Surrogate-model predictions (not first-principles results)

CaY2S4 [Pnma], Se on S's site, in the growth that favours it most; ML-r²SCAN with HSE06 band edges (remark: further charges may be stable); formation energy with Fermi level in mid gap: 0.27 eV